Rough figures, taken from calculations and perturbed at random

Task: estimate the approximate HSE06 result for the Ti-C pair (Ti_Hf–C_O) in ordered Hf0.5Zr0.5O2 (Pc) (compositionally ordered alloy) (remark: the host may rearrange around C_O–Ti_Hf(+4); the host may rearrange around C_O(+4)).
Answer: binding energy of the complex ((C_O–Ti_Hf)•••• formed from C_O•••• + Ti_Hf×, positive means attraction) 1.57 eV

Q: What does approximate HSE06 give for the vacancy-Zr pair (V_O–Zr_Hf) in m-HfO2?
A: The charge-state transition level (1+/0) referenced to the VBM is 4.07 eV.

Q: What does approximate r2SCAN give for diffusion of interstitial Br in GaN (singly positive) (remark: In r2SCAN a form with the displaced host atom further from the guest, or the host further rearranged, lies up to 0.2 eV below the lowest compact form)?
A: The 2D migration barrier in the (0 0 1) plane is 1.16 eV.

Task: estimate the approximate HSE06 result for Si on Ga's site next to Si on Ga's site in zinc-blende GaAs (F-43m) (remark: at or just beyond a band edge in HSE06).
Answer: charge-state transition level (2+/1+) referenced to the VBM 1.91 eV

Q: What does approximate HSE06 give for the C-Si pair (C_i–Si_C) in 4H-SiC (P6_3mc)?
A: The binding energy of the complex ((Si_C–C_i)× formed from Si_C× + C_i×, positive means attraction) is 1.39 eV.

Task: estimate the approximate HSE06 result for the Sn-C pair (Sn_Si–C_Si) in alpha-quartz SiO2 (P3_221).
Answer: binding energy of the complex ((C_Si–Sn_Si)× formed from C_Si× + Sn_Si×, positive means attraction) 0.55 eV

Q: What does approximate HSE06 give for a phosphorus–gallium divacancy (V_P–V_Ga) in GaP (remark: the host may rearrange around v_Ga–v_P(-4); v_Ga can rearrange into a lower defect; v_P can rearrange into a lower defect)?
A: The binding energy of the complex ((V_Ga–V_P)′′′′ formed from V_Ga′′′ + V_P′, positive means attraction) is 0.64 eV.

Task: estimate the approximate HSE06 result for the Li-Hf pair (Li_Al–Hf_Al) in AlN.
Answer: charge-state transition level (1+/0) referenced to the VBM 0.73 eV

Q: What does approximate HSE06 give for the N-C pair (N_O–C_Al) in sapphire (Al2O3)?
A: The binding energy of the complex ((C_Al–N_O)× formed from C_Al• + N_O′, positive means attraction) is 3.18 eV.